Output of a DFT surrogate for known or invented materials (not simulated directly)

When the (10-13) surface of CaTaGe3 (P63/mmc) is calculated with ML-r2SCAN, the E_surf is 1.10 J/m².
When the (301) surface plane of Bi1 O6 Si2 Tl1 (C2/c) is calculated with ML-r2SCAN+U, the E_surf is 0.59 J/m².
When the (001) surface plane of As4 Rh4 Y3 (Immm) is calculated with ML-r2SCAN, the E_surf is 1.24 J/m².
When the (01-18) surface plane of Ba2 La1 Nb1 O6 (R-3m) is calculated with ML-r2SCAN, the E_surf is 0.79 J/m².